Surrogate-model predictions

Compound & Space group & Case & Functional & Remark & Result \\
\hline
β-Si3N4 & P63/m & Sn on Si's site next to a vacancy of N & ML-hybrid DFT (HSE06) & shallow levels aren't counted & acceptor level (0/-1) below E$_{c}$ 3.05 eV \\
HfZrO4 & Pc & Se on O's site next to Sr on Hf's site, an ordered alloy & estimated hybrid DFT (HSE06) & shallow levels aren't counted & transition level (0/-2) below E$_{c}$ 3.29 eV \\
diamond cubic Si & - & vanadium in an interstitial position complexed with substitutional aluminum & surrogate hybrid DFT (HSE06) & shallow levels aren't counted & double donor level (+2/+1) below E$_{c}$ 1.12 eV \\
2H-MoS$_{2}$ & - & (Zn$_{Mo}$ + Ta$_{Mo}$) complex & ML-hybrid DFT (HSE06) & shallow levels aren't counted & acceptor level (0/-1) below E$_{c}$ 1.3 eV \\
monoclinic ZrO2 & P21/c & K on Zr's site next to Y on Zr's site & ML-predicted hybrid DFT (HSE06) & shallow levels aren't counted & transition level (0/-2) below E$_{c}$ 3.98 eV \\